Estimated by a model fitted to DFT

At the estimated r2SCAN+rVV10 level, a SrTl(111)/ScTaO4(110) junction (remark: this method failed a lab check: work of separation) shows a work of separation W_sep of 1.33 J/m^2.

According to estimated r2SCAN+rVV10, a Ta2Te3(20-1)/AlB2-type YSi2(11-20) junction has a work of separation W_sep of 0.53 J/m^2.